Q: What does ML-r2SCAN with HSE06 band edges give for TiPdGe on BP(001) (remark: this method failed a lab check)?
A: The φBn is 1.00 eV.

Q: What does ML-r2SCAN with HSE06 band edges give for a Nb/α-Ga2O3(0001) Schottky contact (remark: this method failed a lab check)?
A: The φBn is 0.32 eV.

Q: What does ML-r2SCAN with HSE06 band edges give for ScAg4 on In2AsP(001) (remark: this method failed a lab check)?
A: The φBn is -0.28 eV.

Task: estimate the ML-r2SCAN with HSE06 band edges result for a Ti3SiC2/GaN(0001) Schottky contact (remark: this method failed a lab check).
Answer: φBn 1.35 eV

Task: estimate the ML-r2SCAN with HSE06 band edges result for a RhTe2/AlGaN2(000-1) Schottky contact (remark: this method failed a lab check).
Answer: φBn 3.04 eV

Q: What does ML-r2SCAN with HSE06 band edges give for a BaSi6/6H-SiC(0001) Schottky contact (remark: this method failed a lab check)?
A: The φBn is 0.64 eV.

Q: What does ML-r2SCAN with HSE06 band edges give for a Cu3Se2/Si(001) Schottky contact, with Pt segregated at the interface (remark: this method failed a lab check)?
A: The φBn is 0.54 eV.

Q: What does ML-r2SCAN with HSE06 band edges give for ZrSi2 on GaN(0001) (remark: this method failed a lab check)?
A: The φBn is 0.53 eV.

Task: estimate the ML-r2SCAN with HSE06 band edges result for a ScSe/diamond(111) Schottky contact (remark: this method failed a lab check).
Answer: φBn 4.25 eV

Task: estimate the ML-r2SCAN with HSE06 band edges result for a NbRh/6H-SiC(0001) Schottky contact (remark: this method failed a lab check).
Answer: φBn 0.93 eV

Q: What does ML-r2SCAN with HSE06 band edges give for a WIr/ZnO(0001) Schottky contact (remark: this method failed a lab check)?
A: The φBn is -0.19 eV.

Task: estimate the ML-r2SCAN with HSE06 band edges result for a ScNiSi/Si(001) Schottky contact (remark: this method failed a lab check).
Answer: φBn 0.24 eV

Q: What does ML-r2SCAN with HSE06 band edges give for a FeB4/Si(001) Schottky contact (remark: this method failed a lab check)?
A: The φBn is 0.48 eV.

Task: estimate the ML-r2SCAN with HSE06 band edges result for a Ni4B3/6H-SiC(0001) Schottky contact (remark: this method failed a lab check).
Answer: φBn 1.33 eV

Task: estimate the ML-r2SCAN with HSE06 band edges result for a Ti3AlC2/AlGaN2(0001) Schottky contact (remark: this method failed a lab check).
Answer: φBn 2.00 eV

Q: What does ML-r2SCAN with HSE06 band edges give for Au2Pb on H-terminated diamond(110) (remark: this method failed a lab check)?
A: The φBn is 4.86 eV.

Task: estimate the ML-r2SCAN with HSE06 band edges result for Ru2Si on CdTe(001) (remark: this method failed a lab check).
Answer: φBn 0.49 eV

Q: What does ML-r2SCAN with HSE06 band edges give for a Mg/β-Ga2O3(100) Schottky contact (remark: this method failed a lab check)?
A: The φBn is -0.01 eV.

Task: estimate the ML-r2SCAN with HSE06 band edges result for ReSi on 3C-SiC(110) (remark: this method failed a lab check).
Answer: φBn 0.57 eV

Task: estimate the ML-r2SCAN with HSE06 band edges result for CuAl2 on GaN(000-1) (remark: this method failed a lab check).
Answer: φBn 0.45 eV

Q: What does ML-r2SCAN with HSE06 band edges give for a ScNi2Ga/AlN(0001) Schottky contact (remark: this method failed a lab check)?
A: The φBn is 2.72 eV.

Q: What does ML-r2SCAN with HSE06 band edges give for a HfH2/diamond(110) Schottky contact (remark: this method failed a lab check)?
A: The φBn is 4.42 eV.

Task: estimate the ML-r2SCAN with HSE06 band edges result for a NiAs2/InAs(001) Schottky contact (remark: this method failed a lab check).
Answer: φBn -0.24 eV

Task: estimate the ML-r2SCAN with HSE06 band edges result for an YPt2/InGaAs2(001) Schottky contact (remark: this method failed a lab check).
Answer: φBn -0.28 eV

Q: What does ML-r2SCAN with HSE06 band edges give for a NbIr3/AlN(0001) Schottky contact (remark: this method failed a lab check)?
A: The φBn is 3.37 eV.

Q: What does ML-r2SCAN with HSE06 band edges give for a Rh2P/Ge(001) Schottky contact (remark: this method failed a lab check)?
A: The φBn is 0.54 eV.

Q: What does ML-r2SCAN with HSE06 band edges give for a ScB12/Si(111) Schottky contact (remark: this method failed a lab check)?
A: The φBn is 0.42 eV.

Q: What does ML-r2SCAN with HSE06 band edges give for LaSi on diamond(001) (remark: this method failed a lab check)?
A: The φBn is 4.21 eV.

Q: What does ML-r2SCAN with HSE06 band edges give for a ScCu/Si(001) Schottky contact, with Y segregated at the interface (remark: this method failed a lab check)?
A: The φBn is 0.13 eV.

Task: estimate the ML-r2SCAN with HSE06 band edges result for a Zr2Si/diamond(111) Schottky contact (remark: this method failed a lab check).
Answer: φBn 4.05 eV

Q: What does ML-r2SCAN with HSE06 band edges give for an Er5Si3/Si(110) Schottky contact, with As segregated at the interface (remark: this method failed a lab check; 4f levels left out)?
A: The φBn is 0.31 eV.

Q: What does ML-r2SCAN with HSE06 band edges give for a CuTe/Ge(001) Schottky contact (remark: this method failed a lab check)?
A: The φBn is 0.45 eV.